A fitted model's guesses for possibly hypothetical materials (not calculations).

- amorphous Sb4Te54Se42: ML-r2SCAN+rVV10 (remark: a learned potential made the glass) ΔE_form 0.09 eV per atom
- amorphous Co–P–C (88 at.% Co, 9 at.% P and 3 at.% C): ML-r2SCAN (remark: a learned potential made the glass) ΔE_form 0.05 eV per atom
- amorphous GeNbOx (Ge:Nb = 58:42): ML-r2SCAN+rVV10 (remark: a learned potential made the glass) ΔE_form -2.22 eV per atom
- amorphous boron gallium oxide (B0.54Ga0.46O1.5): ML-r2SCAN+rVV10 (remark: a learned potential made the glass) ΔE_form -2.26 eV per atom